Formula  Symmetry  Case  Theory  Remark  Result
Sr4CaAg2  P2_1/m  (001) surface plane  ML-r2SCAN  -  surface energy γ 0.41 J m⁻²
NaSc2AsS2  R-3m  (10-11) surface plane  ML-r2SCAN  -  valence band maximum below the vacuum level 4.36 eV
36.1Ta2O5–63.9ZrO2 glass (mol%)  -  -  ML-r²SCAN+rVV10  a learned potential made the glass  mass per unit volume 6.85 g cm⁻³
BaCuGaP2  Cccm  (113) surface plane  ML-r²SCAN+rVV10  -  valence band maximum below the vacuum level 3.52 eV
Sr6SeTe5  C2/m  Te interstitial (Te_i)  ML-HSE06  further charges may be stable  (+/0) donor level above the valence band 0.26 eV
film of Co(0001) on Sr-terminated SrZrO3(101) (orthorhombic perovskite structure)  -  -  ML-r²SCAN+rVV10 with HSE06 band edges  -  electron injection barrier 1.70 eV
Cu3PSeS3  Cm  (010) surface plane  ML-r2SCAN  -  surface energy γ 0.40 J m⁻²
Pt3Mg/ZrO2 interface, interfacial oxygen 4.5 nm⁻²  -  -  ML-r2SCAN  a learned potential made the glass; this method failed a lab check  eWF 5.23 eV
Li2CaGd3Si2O12  P1  neutral O vacancy, O-rich  ML-r2SCAN  -  formation energy 0.17 eV
ordered Ti3Sb0.5P0.5  F4_132  -  ML-r2SCAN  -  estimated bandgap energy 0.00 eV
Bi2Mg3O6  C2/m  -  ML-r2SCAN  -  optical dielectric constant 4.32
Y5BS4  I4/m  (001) surface plane  ML-r2SCAN  -  electron work function 2.56 eV
NdRh3B2  P6/mmm  -  ML-r2SCAN  -  unscreened plasma frequency 4.77 eV
Sb dissolved in Co (hcp) at 700 K  -  -  ML-r2SCAN  -  free energy of grain boundary segregation -0.59 eV
61.8SiO2–18.4B2O3–13.2Al2O3–6.6ZrO2 glass (mol%)  -  -  ML-r²SCAN+rVV10  a learned potential made the glass  per-atom formation energy -2.91 eV atom⁻¹
film of Au(001) on MgWO4(−111) (wolframite structure)  -  -  ML-r²SCAN+rVV10  this method failed a lab check  reversible work per unit area to separate the interface into two free surfaces 0.53 J m⁻²